Machine-learning estimates, not calculations

alpha-aluminium oxide, complex of Sn incorporated on the Al sublattice and W incorporated on the Al sublattice (SnAl–WAl)
functional: estimated HSE
E_bind for (Sn_Al–W_Al)⁻⁴ formed from Sn_Al⁻¹ + W_Al⁻³ (energy released on pairing): 0.2 eV

anatase titania, migration of the H interstitial, 1- charge state
functional: ML-HSE
migration barrier: 0.8 eV

In2O3 [Ia-3], Cr migration by the interstitial mechanism, bixbyite, charge +4
functional: ML-predicted HSE
migration barrier: 1.19 eV

4H-silicon carbide, vacancy-assisted diffusion of substitutional Ru on Si sites, 3+ charge state
functional: estimated HSE
migration barrier: 5.43 eV

zinc-blende gallium(III) arsenide, migration of the Ge interstitial, 1+ charge state
functional: surrogate r²SCAN
migration barrier: 0.95 eV

monoclinic HfO2 [P21/c], Ag on Hf's site next to W on Hf's site
functional: surrogate HSE
E_bind for (Ag_Hf–W_Hf)⁻² formed from Ag_Hf⁻³ + W_Hf⁺¹ (energy released on pairing): 0.96 eV

diamond cubic silicon [No. 227], complex of substitutional Cl and interstitial Ni (Cl_Si–Ni_i)
functional: ML-estimated HSE
E_bind for neutral pair from neutral constituents (energy released on pairing): 0.58 eV

zircon (ZrSiO4), complex of Ga incorporated on the O sublattice and Ge incorporated on the Si sublattice (GaO–GeSi)
functional: ML-predicted HSE
E_bind for (Ga_O–Ge_Si)⁻³ formed from Ga_O⁻² + Ge_Si⁻¹ (energy released on pairing): 0.59 eV